Surrogate-model predictions

At the ML-estimated r2SCAN level, Mn in interstitial configuration, q = 0 in rutile GeO2 shows an energy barrier for diffusion (excluding formation) of 0.39 eV.

According to ML-estimated r2SCAN, mobile interstitial Fe, q = +1 in ZnSe (zinc-blende) has a migration energy of 0.36 eV.

According to estimated HSE06, the -1 state of mobile interstitial I in GaN (P63mc) (wurtzite) has a migration enthalpy of 1.33 eV.

According to ML-r2SCAN, Ru in interstitial configuration in the +2 charge state in LiTaO3 (R3c) (rhombohedral) has a migration barrier of 2.36 eV.